Wherever a method is named below, the value is a machine-learned estimate of what it would give, not a calculation or measurement. Some random noise has been added.

The impurity-modified work of separation obtained with ML-estimated r2SCAN for an interface holding 9.8 atoms/nm² of chlorine between Cu(111) and B-terminated ReB2(0001) (rhenium diboride structure) (remark: not checked against measurements) is about 0.42 J m-2.
Property: relaxed film-substrate work of separation; system: Y-terminated YB2(11-21) (aluminium diboride structure) coated with NiAl(110), with 5.6e14 atoms/cm² of oxygen at the boundary (remark: this method has passed no lab check, and failed one on pairs that react); ML-estimated r2SCAN+rVV10 value: 0.7 J m-2.
The ML-estimated r2SCAN number for the segregation energy of the titanium interstitial at an interface site in the Re (hcp)/Si(111) stack (remark: an idealized interface) is about -0.8 eV.
Q: What is the ML-estimated HSE06 association energy (neutral pair from neutral constituents, positive means attraction) for a substitutional Mg atom adjacent to interstitial Ti (Mg_Ge–Ti_i) in diamond-cubic germanium (Fd-3m)? A: 2.3 eV.
Result for an interface holding 1.0e15 chlorine atoms per square centimetre between Au(111) and SrMoO4(001) (scheelite structure) (remark: this method failed a lab check: a work of adhesion's change between two substrates), ML-estimated r2SCAN+rVV10 level, relaxed adhesion energy (work per area to split the interface, minimized over which surface keeps the impurity): 0.4 J m-2.
Within the ML-estimated r2SCAN+rVV10 approximation, the relaxed work of separation for an interface holding a sheet density of 5.1e14 nitrogen atoms per cm² between Ag(111) and OsO2(101) (rutile structure) (remark: this method has passed no lab check, and failed one on pairs that react) takes the value about 1.09 J m-2.
Within the ML-estimated HSE06 approximation, the trapping energy (energy released when the neutral cluster binds one more neutral interstitial) for an interstitial nickel atom added to the C2V cluster in germanium (Ge) takes the value 3.22 eV.
